Estimates for ideal, clean interfaces

cubic Nb₃Al₂C(100) grown on C49 ZrSi₂(010); ML-r2SCAN+rVV10; interface separation energy 3.8 J/m2
cubic YMg(110) grown on α-SrTa₂O₆(100); ML-r2SCAN+rVV10 (remark: this method failed a lab check: work of separation); interface separation energy 2 J/m2
L10 MnPt(110) grown on cubic Ir₃Ge₇(110); ML-r2SCAN+rVV10; interface separation energy 2.8 J/m2
tetragonal Nb₄N₅(001) grown on monoclinic Ni₅Ge₃(110); ML-r2SCAN+rVV10; interface separation energy 2.2 J/m2
orthorhombic MoP₂(111) grown on hexagonal Co(101̄1); ML-r2SCAN+rVV10; interface separation energy 3.9 J/m2
rhombohedral Bi₂GeTe₄(0001) grown on rhombohedral RbSmO₂(0001); ML-r2SCAN+rVV10; interface separation energy 0.3 J/m2
interface between Cu(001) and Ga₂O₃(112̄0) (corundum type); ML-r2SCAN+rVV10 (remark: this method failed a lab check: a work of adhesion's change between two substrates); work of interfacial separation per unit area 1.5 J/m2
tetragonal MoSi₂(001) grown on monoclinic Ta₂Te₃(201̄); ML-r2SCAN+rVV10; interface separation energy 0.8 J/m2
orthorhombic VB(010) grown on fcc Pd(110); ML-r2SCAN+rVV10; interface separation energy 4.6 J/m2
orthorhombic GeS(100) grown on cubic Rb₂O(110); ML-r2SCAN+rVV10; interface separation energy 0.8 J/m2
cubic YB₁₂(100) grown on trigonal Ta₂C(0001); ML-r2SCAN+rVV10; interface separation energy 5.3 J/m2
cubic V₃Sb(110) grown on cubic LaPt₂(111); ML-r2SCAN+rVV10; interface separation energy 3.6 J/m2
orthorhombic ScSi(010) grown on tetragonal PdHg(111); ML-r2SCAN+rVV10; interface separation energy 3 J/m2
interface between CoAl(110) and scheelite-structured BaWO₄(001); ML-r2SCAN+rVV10 (remark: this method failed a lab check: a work of adhesion's change between two substrates); work of interfacial separation per unit area 0.5 J/m2
α-Pt₂Si(101) grown on hexagonal TaB₂(101̄2); ML-r2SCAN+rVV10; interface separation energy 3.2 J/m2
cubic YIr₂(110) grown on WC-type ZrTe(101̄0); ML-r2SCAN+rVV10; interface separation energy 2.1 J/m2
Fddd TiGe2(001) on Pnma LaBO3(100); ML-r2SCAN+rVV10 (remark: this method failed a lab check: work of separation); interface separation energy 1.3 J/m2
tetragonal CuAl₂(211) grown on body-centered tetragonal In(101); ML-r2SCAN+rVV10; interface separation energy 1.5 J/m2
aragonite-type NdBO₃(100) grown on cubic CaO(100); ML-r2SCAN+rVV10; interface separation energy 0.8 J/m2
interface between Mo(110) and O-terminated delafossite-structured PtCoO₂(011̄1); ML-r2SCAN+rVV10 (remark: this method has passed no lab check, and failed one on pairs that react); work of interfacial separation per unit area 3.8 J/m2
orthorhombic ZrPtGe(001) grown on orthorhombic Ag₂BaSnS₄(010); ML-r2SCAN+rVV10 (remark: this method failed a lab check: work of separation); interface separation energy 1.8 J/m2
hexagonal Sr(101̄0) grown on L12 Ni₃Si(111); ML-r2SCAN+rVV10; interface separation energy 2.2 J/m2
rhombohedral ZnPdF₆(0001) grown on rhombohedral CaPtF₆(011̄2); ML-r2SCAN+rVV10; interface separation energy 0.3 J/m2
tetragonal Zr₅Te₄(110) grown on monoclinic As₂Te₃(001); ML-r2SCAN+rVV10 (remark: this method failed a lab check: work of separation); interface separation energy 0.7 J/m2
δ-Ni₂Si(001) grown on monoclinic TaTe₂(201̄); ML-r2SCAN+rVV10; interface separation energy 1.2 J/m2
Fm-3m TbAs(100) on Fm-3m CaSe(100); ML-r2SCAN+rVV10 (remark: this method failed a lab check: work of separation); interface separation energy 1.2 J/m2
rhombohedral ZnSnF₆(011̄2) grown on rhombohedral CaGa₂As₂(101̄4); ML-r2SCAN+rVV10; interface separation energy 0.5 J/m2
Co(0001) on Al-ended Ti3AlC2(0001) (312 MAX structure); ML-r2SCAN+rVV10 (remark: this method has passed no lab check, and failed one on pairs that react); work of interfacial separation per unit area 3.8 J/m2
rock-salt KF(100) grown on orthorhombic SrV₂O₆(001); ML-r2SCAN+rVV10; interface separation energy 0.3 J/m2
interface between Ir(001) and orthorhombic perovskite-structured CaTiO₃(001); ML-r2SCAN+rVV10 (remark: this method failed a lab check: a work of adhesion's change between two substrates); work of interfacial separation per unit area 1.5 J/m2
hexagonal Pt₂B(101̄0) grown on hexagonal NbSe₂(0001); ML-r2SCAN+rVV10; interface separation energy 1.2 J/m2
hexagonal Ho(101̄0) grown on chalcopyrite CaGeN₂(110); ML-r2SCAN+rVV10 (remark: this method failed a lab check: work of separation); interface separation energy 2.7 J/m2